Rough figures, taken from calculations and perturbed at random

C on O's site next to interstitial F in monoclinic HfO2 was studied in approximate HSE06 (remark: C_O–F_i(+5) can rearrange into a lower defect; C_O–F_i(+5) may not be converged; C_O–F_i(+4) can rearrange into a lower defect; C_O–F_i can rearrange into a lower defect), where its transition level above valence band (+5/+4) equals 1.64 eV.